Calculated results with some random noise added

crystal; space group; case; functional; barrier to long-range migration in three dimensions [eV]
SrTiO3; I4/mcm; He_i diffusion, tetragonal, net charge 0; approximate HSE06; 0.75